Machine-learning estimates, not calculations

formula; space group; case; theory; remark; result
BN; F-43m; Fe_B-Mg_B pair; ML-estimated HSE06; shallow levels aren't counted; 0/-1 thermodynamic level (from VBM) 1.78 eV
HfSiO4; I41/amd; Sr on the Hf sublattice directly beside the Mo_Si substitutional defect; ML-estimated HSE06; shallow levels aren't counted; -2/-3 level relative to the VBM 6.37 eV